Estimated by a model fitted to DFT

An Al substitutional on Si paired with a Mg substitutional on Si in hafnon (hafnium(IV) silicate) was studied in ML-predicted HSE, where its association energy (Al_Si^0 + Mg_Si^+1 -> (Al_Si–Mg_Si)^+1, energy released on pairing) equals 0.77 eV. Within ML-HSE, a H interstitial defect paired with a vanadium interstitial defect in rhombohedral lanthanum aluminium oxide (R-3c, rhombohedral) is found to have an association energy (H_i^-1 + vanadium_i^+1 -> (H_i–vanadium_i)^0, energy released on pairing) of 1.08 eV.